Task: estimate the ML-r²SCAN+rVV10 shifted to the HSE06 gap result for ClBr (space group Cmcm, orthorhombic).
Answer: refractive index at 589 nm 2.5

Q: What does ML-r²SCAN shifted to the HSE06 gap give for Ba2Sr(BS3)2 (space group C2/m, monoclinic)?
A: The refractive index at 589 nm is 2.2.

Q: What does ML-r²SCAN+rVV10 shifted to the HSE06 gap give for YInTe3 (yttrium indium telluride) (space group Ama2, orthorhombic)?
A: The refractive index at 589 nm is 3.4.

Task: estimate the ML-r²SCAN+U shifted to the HSE06 gap result for Li2MnWS6 (lithium manganese tungsten sulfide) (space group R3, rhombohedral).
Answer: refractive index at 589 nm 3.9

Q: What does ML-r²SCAN shifted to the HSE06 gap give for LaNb3Se6 (lanthanum niobium selenide) (space group P63/mcm, hexagonal)?
A: The refractive index at 589 nm is 4.4.

Q: What does ML-r²SCAN+rVV10 shifted to the HSE06 gap give for SbSe2Br4 (space group P2/m, monoclinic)?
A: The refractive index at 589 nm is 2.8.

Task: estimate the ML-r²SCAN+rVV10 shifted to the HSE06 gap result for BaSrMnSe3 (space group Cmcm).
Answer: refractive index at 589 nm 2.4

Q: What does ML-r²SCAN shifted to the HSE06 gap give for Cu3B2V2O9(HVO4)(OH)2 (space group P-1)?
A: The refractive index at 589 nm is 2.0.

Task: estimate the ML-r²SCAN+rVV10 shifted to the HSE06 gap result for C12H12F4CrN2 (space group P-1, triclinic).
Answer: refractive index at 589 nm 1.8

Task: estimate the ML-r²SCAN+U shifted to the HSE06 gap result for Mn2Si3O8 (space group C2/m, monoclinic).
Answer: refractive index at 589 nm 1.8

Task: estimate the ML-r²SCAN+U shifted to the HSE06 gap result for Cs6Hf2U9Mo5O44 (space group P222, orthorhombic).
Answer: refractive index at 589 nm 2.3

Q: What does ML-r²SCAN shifted to the HSE06 gap give for KC4O3N2H4I (space group P21/c)?
A: The refractive index at 589 nm is 1.8.

Task: estimate the ML-r²SCAN shifted to the HSE06 gap with spin–orbit coupling result for Rb3Br2Cl (space group P-3m1, trigonal).
Answer: refractive index at 589 nm 1.6

Q: What does ML-r²SCAN+rVV10 shifted to the HSE06 gap give for NbPS4 (space group P-1, triclinic)?
A: The refractive index at 589 nm is 2.9.

Task: estimate the ML-r²SCAN shifted to the HSE06 gap result for Zn4Ag4BiH3O10 (space group C2/m, monoclinic).
Answer: refractive index at 589 nm 2.4

Q: What does ML-r²SCAN shifted to the HSE06 gap give for Sc2S3 (space group Pbca)?
A: The refractive index at 589 nm is 2.9.

Task: estimate the ML-r²SCAN shifted to the HSE06 gap result for K2La3YTl2S8 (space group P-1, triclinic).
Answer: refractive index at 589 nm 2.5

Q: What does ML-r²SCAN+U shifted to the HSE06 gap give for Ti2Ga13O18 (space group P-1)?
A: The refractive index at 589 nm is 2.2.

Q: What does ML-r²SCAN shifted to the HSE06 gap give for Cs2ScNpO6 (cesium scandium neptunium oxide) (space group Fm-3m, cubic)?
A: The refractive index at 589 nm is 2.3.

Task: estimate the ML-r²SCAN shifted to the HSE06 gap result for Cs2RbOsO4 (cesium rubidium osmium oxide) (space group C2, monoclinic).
Answer: refractive index at 589 nm 1.9

Q: What does ML-r²SCAN+rVV10 shifted to the HSE06 gap give for B13H8N2O5 (space group P-1, triclinic)?
A: The refractive index at 589 nm is 1.8.

Task: estimate the ML-r²SCAN shifted to the HSE06 gap result for NaSb3Ge4O13 (space group P-1, triclinic).
Answer: refractive index at 589 nm 1.9

Task: estimate the ML-r²SCAN shifted to the HSE06 gap result for Bi6Sn3MoO18 (bismuth tin molybdenum oxide) (space group P1, triclinic).
Answer: refractive index at 589 nm 2.4

Task: estimate the ML-r²SCAN shifted to the HSE06 gap result for BaLa2ZnO5 (barium lanthanum zinc oxide) (space group I4/mcm, tetragonal).
Answer: refractive index at 589 nm 2.1